- monoclinic Ni3Sn4(100) deposited on monoclinic HfZrO4(001) [ferroelectric hafnia (100)]: ML-r²SCAN+rVV10 (remark: this method failed a lab check) work of interfacial separation 1.34 J/m2
- cubic ZnS(110) deposited on cubic MgTe2(110): ML-r²SCAN+rVV10 (remark: this method failed a lab check) work of interfacial separation 0.45 J/m2